| crystal | symmetry | method | E [GPa] |
|---|---|---|---|
| CaMg2Nb18Ga3 | Cm | ML-DFT-r2SCAN | 106 |
| InTi3CrSe8 | R3m | ML-DFT-r2SCAN | 71 |
| Cd4 Te5 Zn1 | #160 | ML-r2SCAN+rVV10 | 40.5 |
| Au2 Ba1 Mg1 P2 | #164 | ML-DFT-r2SCAN | 75 |
| Al3 H1 Na4 O12 Ti3 | #218 | ML-DFT-r2SCAN | 58 |
| Al4 Ba1 In6 | #187 | ML-DFT-r2SCAN | 35.5 |
| As6 Bi1 Ho1 O18 | #166 | ML-DFT-r2SCAN | 148 |
| La2 Rh4 Si3 Zn1 | #115 | ML-DFT-r2SCAN | 113 |
| Hf1 Mg4 Sc5 | #123 | ML-DFT-r2SCAN | 78 |
| Bi1 In1 S2 | #63 | ML-r2SCAN+rVV10 | 44.1 |
| Al2 Ga3 Ir2 Y4 | #176 | ML-DFT-r2SCAN | 123 |
| Ni2InNb | Pmm2 | ML-DFT-r2SCAN | 141 |
| InB2N3 | Cc | ML-r2SCAN+rVV10 | 334 |
| Sb2 Y2 Zn1 | #127 | ML-DFT-r2SCAN | 88 |
| Sc8C4S | R-3m | ML-DFT-r2SCAN | 147 |
| BiGa2As | R3m | ML-r2SCAN+rVV10 | 78 |
| Hf1 Ni1 Ru1 Zn1 | #216 | ML-DFT-r2SCAN | 199 |
| La11AgGe6B60 | P4/mmm | ML-DFT-PBEsol | 260 |
| Ti3Nb3Zn3O2 | Cm | ML-DFT-PBEsol | 210 |
| WCu5 | P6322 | ML-DFT-r2SCAN | 184 |
| Nb3 Os2 P1 Si3 | #123 | ML-r2SCAN+rVV10 | 321 |
| Ge3 Pt4 Sb2 Te3 | #146 | ML-r2SCAN+rVV10 | 183 |
| N6 Ni3 Y1 | #65 | ML-DFT-r2SCAN | 180 |
| Hg4 Na1 Si3 Tl1 | #191 | ML-DFT-r2SCAN | 31.9 |
| In2 Mg8 Sc2 U1 | #139 | ML-DFT-r2SCAN | 77 |
| Hf6 Nb4 Rh5 | #139 | ML-DFT-r2SCAN | 166 |
| B1 F7 Sn2 | #14 | ML-r2SCAN+rVV10 | 23.2 |
| Al1 Co1 In1 Pd1 | #1 | ML-DFT-r2SCAN | 147 |
| Bi4 Cr5 Te1 | #166 | ML-DFT-r2SCAN | 65 |
| O6 Rh1 Sr1 Te1 | #163 | ML-DFT-r2SCAN | 123 |
| Ho2 Re4 Ru4 Sc1 Y1 | #156 | ML-DFT-r2SCAN | 134 |
| Fe3GaO6 | Pmmn | ML-DFT-r2SCAN | 197 |